# ML estimates for real and hypothetical materials (not first-principles results)

amorphous 73.3SiO2–22SrO–4.7Y2O3 (mol%) was studied in ML-r²SCAN (remark: a learned potential made the glass), where its per-atom formation energy equals -3.10 eV atom⁻¹.